{"compound": "In0.9375Ga0.0625As/AlAs0.1875Sb0.8125 heterostructure on GaSb(001)", "method": "ML-HSE06+SOC", "remark": "this method failed a lab check", "conduction band offset of AlAs0.1875Sb0.8125 with respect to In0.9375Ga0.0625As [eV]": 1.31}
{"compound": "glassy Sc0.71Zr0.29ON0.43", "method": "ML-r²SCAN+rVV10", "remark": "a learned potential made the glass", "Young's modulus (Y) [GPa]": 147}
{"compound": "Sn8Mn2Gd7La4O36", "space_group": "P1, No. 1", "method": "ML-r²SCAN+U, with HSE06's ε∞", "static dielectric constant": 20.3}
{"compound": "Ga3B5IrPdAu9", "space_group": "P-62m, No. 189", "system": "(10-10) facet", "method": "ML-RPBE", "DFT-RPBE adsorption energy E_ads of H [eV]": -0.22}
{"compound": "BeTiP", "space_group": "P63/mmc, No. 194", "system": "(0001) facet", "method": "ML-DFT (PBEsol)", "γ_surf [J m⁻²]": 1.31}
{"compound": "a-Fe81Ta13W6", "method": "ML-r2SCAN meta-GGA", "remark": "a learned potential made the glass", "mass density [g/cm³]": 10.28}
{"compound": "a-SiO2/a-HfO2 heterostructure with a ternary oxide interlayer of 75 cation% Na and 25 cation% Sn", "method": "ML-r2SCAN meta-GGA", "remark": "a learned potential made the glass; this method failed a lab check; the HfO2 is largely crystalline", "threshold voltage shift ΔVth [V]": -1.262}
{"compound": "Pt8Cs2Si", "space_group": "Amm2, No. 38", "system": "(102) facet", "method": "ML-DFT (PBEsol)", "γ_surf [J m⁻²]": 0.96}
{"compound": "amorphous Si77Ge18P5 oxide", "method": "ML-r²SCAN+rVV10", "remark": "a learned potential made the glass", "formation energy E_f [eV per atom]": -2.70}
{"compound": "LaS2Br2", "space_group": "C2/m, No. 12", "system": "(201) facet", "method": "ML-r²SCAN+rVV10", "valence band maximum below the vacuum level [eV]": 6.22}
{"compound": "Al7W8MoO32", "space_group": "Cm", "method": "ML-r²SCAN+U", "effective mass of holes [m0]": 6.6}
{"compound": "Cu2NbAl", "space_group": "Cmcm", "method": "ML-DFT-LDA", "shear modulus of elasticity [GPa]": 77}
{"compound": "TlHgFeS3", "space_group": "Cmce", "system": "(131) surface, from the bulk band edges", "method": "ML-r²SCAN+rVV10", "valence band maximum below the vacuum level [eV]": 5.81}
{"compound": "Li2BaSnS4", "space_group": "I-42m", "method": "ML-r²SCAN+rVV10", "average electron effective mass [m0]": 0.55}
{"compound": "Pd4Zr2ErSb4", "space_group": "Pm, No. 6", "method": "ML-r2SCAN meta-GGA", "plasma energy ħω_p [eV]": 1.90}
{"compound": "glassy SnO2-SiO2-WO3-ZnO (molar ratio 37:31:20:12)", "method": "ML-r²SCAN with HSE06's shift", "remark": "a learned potential made the glass; this method failed a lab check", "predicted Tauc band gap [eV]": 4.01}